1. 2L-NiPS3: ML-r2SCAN+rVV10 (remark: this method failed a lab check) separation energy per unit area 0.276 J/m^2